Estimates, from a fitted model

For each compound: ML-estimated elastic constant C33 [GPa]; ML-estimated average volume per atom [Å³]; ML-estimated compression modulus [gigapascals]
Mn₂.₇₂In₁.₂₈ 150 15.9 89
TaGa 310 16.3 187
Ga₃Mo 230 16.1 120
In0.4Sc0.6N 360 11.7 191